# Neural-network predictions (not simulated directly)

Calculations on Ge2GdNbO6 (space group #2) with ML-r²SCAN yield a mean field temperature of 2.74 K.